ML-r²SCAN predicts that Li3Ag (P63/mmc) has a vibrational free energy (600 K) of -132 meV/atom. ML-r2SCAN+U predicts that LuSi2O3(O2) (Pmmn) has a vibrational free energy (600 K) of -9 meV/atom. ML-r2SCAN+U gives ZnCO3 (R-3c) a vibrational free energy (600 K) of 10 meV/atom. ML-r²SCAN gives Y3Cu3Sb4 (I-43d) a vibrational free energy (600 K) of -186 meV/atom. ML-r2SCAN+rVV10 predicts that MgHg2ZnSe4 (I-4) has a vibrational free energy (600 K) of -213 meV/atom. ML-r²SCAN gives Sr4Hf4Zn11 (Pm) a vibrational free energy (600 K) of -205 meV/atom. ML-r²SCAN predicts that CSb (P-1) has a vibrational free energy (600 K) of -70 meV/atom. ML-r2SCAN+U predicts that Fr2MnV2O6Br2 (Cmm2) has a vibrational free energy (600 K) of -138 meV/atom.